Output of a DFT surrogate for known or invented materials.

We ran ML-r²SCAN with hybrid band edges on HoO0.91N0.39 on a 4H-SiC substrate (remark: a learned potential made the glass; this method failed a lab check; 4f levels left out) and found that its conduction-band offset ΔEc (Ho1O0.91N0.39 relative to 4H-SiC) is -0.41 eV.
When Cu3ZrO5 (P2_1/c) is calculated with ML-DFT-HSE06, the predicted bandgap energy is 2.96 eV.
When the I4_1md TaAs(001)/R-3m RbLaO2(0001) interface is calculated with ML-r²SCAN+rVV10 with HSE06 band edges (remark: this method failed a lab check), the Schottky barrier height for electrons is 4.14 eV.
When Ca12LaZn6 (Im-3) is calculated with ML-DFT-r2SCAN, the predicted bandgap energy is 0.00 eV.
We ran ML-DFT-HSE06 on the (121) surface of BaSi2O5 (Pnma) (from the bulk band edges) and found that its ionization potential (IP) is 8.31 eV.
We ran ML-DFT-r2SCAN on SrMgHf2O6 (R-3) and found that its predicted bandgap energy is 5.48 eV.
When Rb3Bi6Sb2P4 (Immm) is calculated with ML-r²SCAN+rVV10, the K0 is 24.9 GPa.
When Be4WO7 (F-43m) is calculated with ML-DFT-r2SCAN, the heat of formation is -2.66 eV per atom.
We ran ML-r²SCAN+U on V2MoO5 (P2/c) and found that its electron effective mass m* is 5.4 m₀.
We ran ML-RPBE on a (001)-oriented Ni3SnSb surface (Pnma) and found that its RPBE-calculated sulfur adsorption energy ΔE_S* is -1.07 eV.
When arsenene monolayer contacted by NbN(100) is calculated with ML-r²SCAN+rVV10, the unrelaxed interfacial cleavage energy is 1.36 J m-2.
We ran ML-r²SCAN+rVV10 with HSE06 band edges on the Mg_Na defect in NaAlSe2 (I-42d) (remark: further charges may be stable) and found that its charge-state transition level (+/0) referenced to the VBM is 3.34 eV.